To the reader: each result here is what a machine-learned model estimates the named functional would give, not a calculation or measurement. Some random noise has been added.

The ML-r2SCAN+rVV10 prediction for the work of separation (relaxed, with the impurity staying on whichever surface gives the lower energy) of Pd(001) on polar orthorhombic hafnia-type ZrO2(110) with O at 8.1 atoms per nm² between them (remark: this method failed a lab check: a work of adhesion's change between two substrates) is 1.4 J/m2.
Going by ML-r2SCAN, the work of separation (relaxed, with the impurity staying on whichever surface gives the lower energy) for the W(110)/IrO2(100) (rutile structure) stack with 11.8 atoms/nm² of O between the layers (remark: not checked against measurements) should be 0.3 J/m2.
Entry for Ru(0001) on TaN(001) (rock salt structure) with an amount of Zr equivalent to 1/2 ML between them (remark: this method has passed no lab check, and failed one on pairs that react): ML-r2SCAN+rVV10 relaxed work of separation (impurity left on the energetically preferred surface) = 2.9 J/m².
For a system consisting of Au(111) in contact with CrB-type VB(101) across an interface containing an amount of P equivalent to 0.89 ML (remark: this method has passed no lab check, and failed one on pairs that react), the ML-r2SCAN+rVV10 work of separation (relaxed, with the impurity staying on whichever surface gives the lower energy) is 1.01 J/m2.
With the ML-r2SCAN functional, the work of separation after relaxation for an overlayer of Ba(110) on Zr-ended ZrB2(0001) (aluminium diboride structure) with 2.9 S atoms per square nanometre at the buried interface (remark: not checked against measurements) works out to 1.7 J/m2.
With exchange and correlation described by ML-r2SCAN+rVV10, the interfacial work of separation for the NiAl(110)/LiAlO2(100) (γ-LiAlO2 structure) interface after the addition of 0.59 ML of F (remark: this method failed a lab check: a work of adhesion's change between two substrates) is 0.6 J/m².
ML-r2SCAN puts the work of adhesion (energy per area to part the interface into relaxed surfaces, leaving the impurity where the energy is lower) for a layer of Sr(111) on a substrate of Ta-ended ε-Fe2N-type Ta2N(10-11) with Zr at 11.3 atoms per nm² sandwiched between them (remark: not checked against measurements) at about 1.20 J/m².
With exchange and correlation described by ML-r2SCAN+rVV10, the work of adhesion (energy per area to part the interface into relaxed surfaces, leaving the impurity where the energy is lower) for the Nb(110)-on-polar orthorhombic hafnia-type ZrO2(100) interface carrying Al at an areal density of 7.8 nm^-2 (remark: this method failed a lab check: a work of adhesion's change between two substrates) is 1.85 J/m2.
For Al3Sc(111) on CrB-type NbB(010) with 8.0 atoms/nm² of Mg trapped beneath the film (remark: not checked against measurements), the relaxed work of adhesion at the ML-r2SCAN level of theory is 1.6 J/m².
System: the Co(0001)/TaN-ended ε-Fe2N-type Ta2N(-12-11) junction incorporating 6.9e14 atoms/cm² of Zr (remark: not checked against measurements); functional: ML-r2SCAN; relaxed work of separation (cost per unit area of detaching the film, with the impurity on the more favourable face): 3.76 J/m2.
In the case of Al(111) deposited over a sheet density of 6.1e14 H atoms per cm² on C49-type HfSi2(111) (remark: this method has passed no lab check, and failed one on pairs that react), the film-substrate work of separation (including relaxation, with the impurity remaining on the surface where it is more stable) from ML-r2SCAN+rVV10 is 1.3 J/m².
For the Sb(0001)/Sr2TiO4(001) (K2NiF4 structure) interface after the addition of S at a coverage of 1.71 ML (remark: this method failed a lab check: a work of adhesion's change between two substrates), ML-r2SCAN+rVV10 gives the relaxed interfacial work of separation as 0.3 J/m2.
For the relaxed separation work (lower of the values for leaving the impurity on the film or on the substrate) of the interface between W(110) and rhombohedral perovskite-type LaAlO3(11-20) containing P at 13.6 atoms per nm² (remark: this method failed a lab check: a work of adhesion's change between two substrates), ML-r2SCAN+rVV10 yields 0.5 J/m2.
The entry for the Au(001)/WO3(001) (monoclinic tungsten trioxide structure) interface with 1.4e15 atoms/cm² of O (remark: not checked against measurements) records the ML-r2SCAN work of adhesion (energy per area to part the interface into relaxed surfaces, leaving the impurity where the energy is lower) as 0.04 J/m².
The ML-r2SCAN+rVV10 functional places the impurity-modified work of separation for RhSi(110) (FeSi structure) coated with Pb(001), with Mg at a dose of 1.0e15 cm^-2 at the boundary (remark: this method has passed no lab check, and failed one on pairs that react) at about 1.28 J/m2.
